# Output of a DFT surrogate (not calculations)

Task: estimate the ML-PBEsol result for CoMg12U4 in #129.
Answer: resistivity ρ at 300 K 78 μΩ-cm